rhombohedral SrCrF6 in R-3, #148 by ML-r²SCAN+U (remark: without LO-TO splitting) -> maximum zone-center phonon frequency (no LO-TO splitting) 631 cm⁻¹